Q: What does ML-r2SCAN+rVV10 give for the CsLiS (11-24) surface (space group P63/mmc)?
A: The ionization potential (IP) is 3.50 eV.

Q: What does ML-r2SCAN meta-GGA give for the (100) surface of SrTi2O5 (space group Pnma)?
A: The ionization potential (IP) is 5.35 eV.

Q: What does ML-r2SCAN meta-GGA give for a (100) slab of magnesium selenate (MgSeO4) (space group I-4)?
A: The ionization potential (IP) is 8.85 eV.

Q: What does ML-r2SCAN meta-GGA give for the AlO9Ta3 (11-20) surface (space group P-6c2)?
A: The ionization potential (IP) is 7.97 eV.